amorphous In48Sb18Al17Zn17 oxide
functional: ML-DFT-r2SCAN
remark: a learned potential made the glass
static dielectric constant: 14.3